Learned estimates of DFT results for materials that may not exist (not first-principles results).

With ML-DFT (r2SCAN), we obtain for the NiGa/4H-SiC(0001) metal-semiconductor junction an interface energy of 1.6 J/m².
Calculations on the Ta2Co/4H-SiC(000-1) metal-semiconductor junction with ML-DFT (r2SCAN) yield an interface energy of 1.7 J/m².
Calculations on the CaAg/ZnO(0001) metal-semiconductor junction with ML-DFT (r2SCAN) yield an interface energy of -2.4 J/m².
Calculations on the HfGe2/c-BN(001) metal-semiconductor junction with ML-DFT (r2SCAN) yield an interface energy of 2.5 J/m².
Calculations on the ScNiGa2/SiGe(100) metal-semiconductor junction with ML-DFT (r2SCAN) yield an interface energy of 0.7 J/m².
With ML-DFT (r2SCAN), we obtain for the Re/Ga2AsSb(110) metal-semiconductor junction an interface energy of 1.4 J/m².
With ML-DFT (r2SCAN), we obtain for FeGe on GaAs(001) an interface energy of 1.6 J/m².
With ML-DFT (r2SCAN), we obtain for the ZrIr3/c-BN(110) metal-semiconductor junction an interface energy of 3.6 J/m².
With ML-DFT (r2SCAN), we obtain for the PtIn2/GaN(10-10) metal-semiconductor junction an interface energy of 1.8 J/m².
With ML-DFT (r2SCAN), we obtain for the Sr/H-terminated diamond(100) metal-semiconductor junction an interface energy of 0.5 J/m².
Calculations on the Yb3Ge5/N-terminated diamond(100) metal-semiconductor junction with ML-DFT (r2SCAN) yield an interface energy of 2.7 J/m².
With ML-DFT (r2SCAN), we obtain for the Pt2Te3/O-terminated diamond(111) metal-semiconductor junction an interface energy of -1.3 J/m².
With ML-DFT (r2SCAN), we obtain for the Ni5Ga3/diamond(110) metal-semiconductor junction an interface energy of 4.0 J/m².
With ML-DFT (r2SCAN), we obtain for the Ru2B3/Si(111) metal-semiconductor junction an interface energy of 0.8 J/m².
With ML-DFT (r2SCAN), we obtain for the ScPt3/AlGaN2(10-10) metal-semiconductor junction an interface energy of 1.3 J/m².
Calculations on the CuGa2/H-terminated diamond(111) metal-semiconductor junction with ML-DFT (r2SCAN) yield an interface energy of -0.3 J/m².